Within ML-r2SCAN shifted to the HSE06 gap, F6 K2 Li2 Zn1 (R-3) is found to have a birefringence at long wavelengths of 0.0027. Within ML-r2SCAN+rVV10 shifted to the HSE06 gap, As1 H16 N1 O4 Si11 (P2_1) is found to have an efficiency of an ideal solar cell 0.5 μm thick by direct absorption of 0.1 %.